ML estimates for possibly hypothetical materials (not calculations)

Calculations on Hf5H6NO7V3 (P21) with ML-r2SCAN+rVV10 yield a magnetic transition temperature from mean-field theory (MFT) of 611 K.
With ML-r2SCAN, we obtain for monoclinic Ca6Ce5O15 (C2/c, No. 15) a magnetic transition temperature from mean-field theory (MFT) of 37 K.